crystal, space group, system, method, remark, result
wolfram, -, dilute-limit Hf incorporation, ML-r²SCAN, -, solution energy relative to the elemental solute -0.17 eV
Zr2ZnGa3, No. 69, -, ML-r²SCAN, -, estimated band-gap energy 0.00 eV
Ca/AlN (000-1), -, -, ML-r2SCAN with HSE06 band edges, this method failed a lab check, ΦBn 2.41 eV
YFeGe, Pnma, -, ML-r²SCAN, without LO-TO splitting, ω_max(Γ) 237 cm^-1
Sr2La5B4 (001) surface, No. 69, -, ML-r²SCAN, -, E_vac − EF 2.83 eV
Au2TlSb2 (112) surface, No. 12, -, ML-r2SCAN+rVV10, -, E_vac − EF 4.40 eV
amorphous Co59La41 oxynitride with 49% N, -, -, ML-r2SCAN+rVV10, a learned potential made the glass, material density 6.05 g cm⁻³
Sr3In2As4, No. 58, -, ML-r2SCAN+rVV10, -, heat of formation -1.05 eV atom⁻¹
tetragonal BiOCl (001)/orthorhombic Bi2O2S (110) interface, -, -, ML-r2SCAN+rVV10 with HSE06 band edges, -, VBO (BiOCl − Bi2O2S) -3.09 eV
Fm-3m CaS(100) on P63/mmc ScTe(10-11), -, -, ML-r2SCAN+rVV10, this method failed a lab check, W_sep 0.95 J/m2
amorphous Sn oxynitride with 31% N, -, -, ML-r2SCAN with HSE06's shift, a learned potential made the glass; this method failed a lab check, estimated Tauc bandgap Eg 1.90 eV
CdTiN2, No. 40, -, ML-r²SCAN, -, bulk modulus K 146 GPa
Ba8Au2O, No. 12, -, ML-r²SCAN, without LO-TO splitting, ω_max(Γ) 192 cm^-1
Y2CuAs, Amm2, (031) surface, ML-r²SCAN, -, E_vac − EF 3.27 eV
Hf5V5SiB4, I4/mcm, -, ML-r²SCAN, -, free-carrier plasma frequency 2.18 eV
NbAsO4, No. 74, -, ML-HSE, -, ε∞ 4.40